A fitted model's guesses (not calculations).

- Ti2AlN on GaN(10-10): ML-r²SCAN interfacial energy γ -1.51 J/m2
- TiZn3/β-Ga2O3(001): ML-r²SCAN interfacial energy γ -0.86 J/m2
- NiAs on GaSb(110): ML-r²SCAN interfacial energy γ 0.68 J/m2
- YAg/InGaP2(001): ML-r²SCAN interfacial energy γ -1.70 J/m2